Machine-learning estimates, not calculations

estimated HSE06 run on baddeleyite-type HfO2, La_Hf substitution next to tellurium at an oxygen site finished: binding energy at E_F = the host's own trapped hole's level = 0.78 eV